Surrogate-model predictions for materials that may not exist (not calculations).

When the Zn7CuGe8N16 (001) surface (P1) is calculated with ML-r2SCAN meta-GGA, the ionization potential is 5.53 eV.
We ran ML-r2SCAN+rVV10 on Ba5Ga6O14 (Cmc21) and found that its ΔE_f is -2.58 eV atom⁻¹.
We ran ML-r2SCAN+rVV10 on CuPd(110) on LaInO3(010) (orthorhombic perovskite structure) (remark: this method failed a lab check) and found that its work of separation (WoS) is 2.03 J/m^2.
When amorphous Si45N55 at 2.981 g/cm³ is calculated with ML-r2SCAN+rVV10 (remark: a learned potential made the glass), the energy of formation from the elements is -1.01 eV atom⁻¹.